Estimates, from a fitted model

Columns: ML-estimated index of refraction; ML-estimated band gap [electron volts]; ML-estimated melting point [K]; ML-estimated volume per atom [Å³]
Mn2Tl2Te3O12, 2.0 2.20 1200 14.4
Ni3H4S2O11, 1.7 4.46 1000 9.6
PbFe(SiO3)2, 1.9 2.95 1400 12.3
NiS2Tl, 3.3 0.80 1000 21